Surrogate-model predictions

Task: estimate the ML-r2SCAN+rVV10 result for Fd-3m MgAl2O4(100) on Fm-3m CaSe(100).
Answer: work per unit area to separate the interface into two free surfaces 1.49 J/m²

Q: What does ML-r2SCAN+rVV10 give for a hexagonal Dy(0001)/cubic TaC(100) stack?
A: The work per unit area to separate the interface into two free surfaces is 2.88 J/m².